Machine-learning estimates, not calculations

Q: What does ML-predicted HSE06 give for Zr on the Al site beside a Br atom occupying an O site in alpha-Al2O3 [R-3c] (remark: shallow levels aren't counted)?
A: The ε(-1/-2) measured down from the conduction band edge is 0.47 eV.

Task: estimate the ML-HSE06 result for the S_N-Y_B pair in BN [F-43m] (remark: shallow levels aren't counted).
Answer: +1/0 level below the conduction band minimum 0.3 eV

Task: estimate the ML-estimated HSE06 result for a complex of Ta replacing a Ga atom and a Co interstitial in β-Ga2O3 (remark: shallow levels aren't counted).
Answer: E_C − ε(+3/+2) 1.36 eV

Q: What does estimated HSE06 give for a nearest-neighbor pair of selenium at an oxygen site and substitutional iron on the hafnium sublattice in HfO2 [Pca21] (remark: shallow levels aren't counted)?
A: The +6/+5 level below the conduction band minimum is 5.49 eV.

Q: What does surrogate HSE06 give for the first-neighbour pair formed by P at a site normally held by La and one C atom in place of a host La atom in hexagonal La2O3 [P-3m1] (remark: shallow levels aren't counted)?
A: The transition level below conduction band (+5/+4) is 4.97 eV.

Task: estimate the ML-predicted HSE06 result for the In_Ga-Nb_Ga complex in wurtzite GaN [P63mc] (remark: shallow levels aren't counted).
Answer: CBM-referenced depth of ε(+2/+1) 1.11 eV

Q: What does ML-estimated HSE06 give for the Mn_Zr substitutional defect and Mg at a site normally held by Zr side by side in ZrSiO4 [I41/amd] (remark: shallow levels aren't counted)?
A: The transition level below conduction band (-2/-3) is 3.23 eV.

Task: estimate the ML-HSE06 result for the Al_Hf-Sb_Hf pair in HfZrO4 [Pc] (an ordered alloy) (remark: shallow levels aren't counted).
Answer: energy of the 0/-2 transition below the conduction band bottom 1.54 eV

Task: estimate the ML-HSE06 result for the nearest-neighbour pair of a single Te vacancy and the V_Te defect in ZnTe [F-43m] (remark: shallow levels aren't counted).
Answer: transition level below conduction band (+2/0) 1.17 eV

Task: estimate the ML-predicted HSE06 result for In substituting for Ge beside a H_Ge substitution in diamond-cubic Ge [Fd-3m] (remark: shallow levels aren't counted).
Answer: charge transition level (-3/-4) below the conduction band minimum 0.32 eV

Q: What does ML-estimated HSE06 give for N on the O sublattice directly beside one Li atom in place of a host Mg atom in rock-salt MgO (remark: shallow levels aren't counted)?
A: The +4/+3 transition level relative to the CBM (downward) is 6.44 eV.

Task: estimate the surrogate HSE result for interstitial vanadium neighboring a substitutional Be dopant in diamond cubic Si [Fd-3m, #227] (remark: shallow levels aren't counted).
Answer: transition level below conduction band (+1/0) 0.99 eV

Task: estimate the ML-predicted HSE06 result for Si on As's site next to Sr on Ga's site in zinc-blende GaAs (remark: shallow levels aren't counted).
Answer: ε(0/-1) measured down from the conduction band edge 0.87 eV

Q: What does surrogate HSE06 give for the As_Zn-Be_i pair in zinc-blende ZnSe (remark: shallow levels aren't counted)?
A: The transition level below conduction band (+3/+1) is 1.87 eV.

Task: estimate the ML-HSE06 result for a nearest-neighbor pair of a vacancy on the carbon site and calcium replacing a carbon atom in C [Fd-3m] (remark: shallow levels aren't counted).
Answer: energy of the -2/-3 transition below the conduction band bottom 0.89 eV

Q: What does ML-estimated HSE06 give for the V_Ge defect and a single Al atom replacing Ge on neighbouring sites in SiGe, ordered as zinc blende (the real alloy is random) (remark: shallow levels aren't counted)?
A: The depth of the -1/-2 level below the CBM is 0.31 eV.